Estimated by a model fitted to DFT

- Fe (110) on CuInS2 (101): ML-estimated r2SCAN+rVV10 (remark: this method failed a lab check: work of separation) ideal work of separation 2.1 J/m^2
- RuS2 (100) on Cu2WS4 (001): ML-estimated r2SCAN+rVV10 ideal work of separation 0.8 J/m^2
- Mo2B (001) on LaSF (101): ML-estimated r2SCAN+rVV10 (remark: this method failed a lab check: work of separation) ideal work of separation 2 J/m^2
- ScPt (110) on CuS (0001): ML-estimated r2SCAN+rVV10 ideal work of separation 2.3 J/m^2
- LaH2 (111) on RuGa2 (111): ML-estimated r2SCAN+rVV10 (remark: this method failed a lab check: work of separation) ideal work of separation 1.7 J/m^2
- Im-3m Cr(100) on I4/mmm Ba2SnO4(001): ML-estimated r2SCAN+rVV10 (remark: this method failed a lab check: work of separation) ideal work of separation 0.9 J/m^2
- Au (100) on Pb2ZrTiO6 (100) [perovskite (110)]: ML-estimated r2SCAN+rVV10 (remark: this method failed a lab check: work of separation) ideal work of separation 0.9 J/m^2
- NbAs (001) on ScAlCO (01-12): ML-estimated r2SCAN+rVV10 (remark: this method failed a lab check: work of separation) ideal work of separation 1.6 J/m^2
- Ni2In3 (01-11) on CaCd2As2 (0001): ML-estimated r2SCAN+rVV10 (remark: this method failed a lab check: work of separation) ideal work of separation 1.1 J/m^2
- P4/mmm TiAlN2(110) [rock salt (100)] on R-3m SrCN2(01-12): ML-estimated r2SCAN+rVV10 (remark: this method failed a lab check: work of separation) ideal work of separation 1 J/m^2
- HfRu (100) on Pd (110): ML-estimated r2SCAN+rVV10 ideal work of separation 5.7 J/m^2
- Nb5Si3 (100) on TiW (100) [bcc (100)]: ML-estimated r2SCAN+rVV10 ideal work of separation 4.1 J/m^2
- Rh (111)/InTaO4 (010) interface: ML-estimated r2SCAN+rVV10 (remark: this method failed a lab check: a work of adhesion's change between two substrates) ideal work of separation 1.5 J/m^2
- Fd-3m Bi2Ru2O7(100) on Pm-3m Cu3Au(100): ML-estimated r2SCAN+rVV10 ideal work of separation 1.8 J/m^2
- YB6 (110) on Bi2Ir2O7 (110): ML-estimated r2SCAN+rVV10 ideal work of separation 3.1 J/m^2
- R-3c LaCuO3(01-12) on P63mc MoN(10-10): ML-estimated r2SCAN+rVV10 ideal work of separation 4.8 J/m^2